At the ML-r²SCAN level, the (10-10) surface plane of In7GaSe8 (space group No. 186) shows an ionization potential of 5.44 eV.
At the ML-r²SCAN+rVV10 level, Ra2Pt (space group No. 160) shows a shear modulus G of 6.5 GPa.
At the ML-r²SCAN+rVV10 level, Hg2TiO4 (space group No. 176) shows a B0 of 56 GPa.
At the ML-GGA-PBEsol level, Ge10Sn3 (space group No. 176) shows a B0 of 56 GPa.
At the ML-HSE06 with spin–orbit coupling level, Al0.5625Ga0.4375As0.0625Sb0.9375/In0.6875Ga0.3125As on InAs(001) (remark: this method failed a lab check) shows a ΔEc (In0.6875Ga0.3125As relative to Al0.5625Ga0.4375As0.0625Sb0.9375) of -1.30 eV.
At the ML-r²SCAN+rVV10 level, a tetragonal Sr4As2O(001)/rhombohedral InGaZnO4(11-20) stack (remark: this method failed a lab check) shows a work of separation of 1.42 J m-2.
At the ML-r²SCAN+rVV10 with HSE06 band edges level, Mo(110) on top of CaWO4(001) shows an Ec − EF at the interface of 1.26 eV.
According to ML-r²SCAN+rVV10, the (100) surface plane of Sb(N3)3 (space group No. 2) has an ionization potential of 7.15 eV.